Surrogate-model predictions

{"compound": "4H-SiC", "space_group": "P63mc", "system": "Ag on Si's site next to As on Si's site", "method": "ML-estimated HSE06", "fixed-charge binding energy (q = -2) [eV]": 1.21}
{"compound": "monoclinic HfO2", "system": "Cd substituting for Hf and the Li_Hf substitutional defect on neighbouring sites", "method": "estimated HSE06", "binding energy (attraction positive) for Cd_Hf(-1) + Li_Hf(-1) → Cd_Hf–Li_Hf(-2) [eV]": 0.93}
{"compound": "diamond-cubic Ge", "space_group": "Fd-3m, No. 227", "system": "complex of an In substitutional and vanadium at an interstitial site", "method": "ML-predicted HSE06 hybrid DFT", "pair binding energy (isolated defects minus complex) for In_Ge′ + vanadium_i^•• ⇌ (In_Ge-vanadium_i)^• [eV]": 0.81}
{"compound": "Si-I", "system": "Pt at a site normally held by Si directly beside one Si atom in an interstitial position", "method": "ML-predicted HSE06", "stabilization energy of the pair in Pt_Si(0) + Si_i(+1) → Pt_Si–Si_i(+1) [eV]": 2.32}
{"compound": "bulk 2H-MoS2", "system": "nearest-neighbor pair of substitutional Se on the S sublattice and substitutional Ga on the S sublattice", "method": "surrogate HSE06", "fixed-charge binding energy (q = -1) [eV]": 0.03}
{"compound": "zinc-blende GaAs", "space_group": "F-43m", "system": "substitutional Cu on the Ga sublattice next to a Ge atom occupying a Ga site", "method": "ML-estimated HSE06", "binding energy evaluated at mid-gap [eV]": 0.58}
{"compound": "zinc-blende InP", "system": "nearest-neighbor pair of Si on the In site and Ca on the In site", "method": "estimated HSE06", "complex binding energy, Ca_In(-1) + Si_In(+1) → Ca_In–Si_In(0) [eV]": 0.41}
{"compound": "wurtzite AlN", "system": "Hf substituting for Al next to N at a site normally held by Al", "method": "ML-predicted HSE06", "neutral binding energy [eV]": 3.28}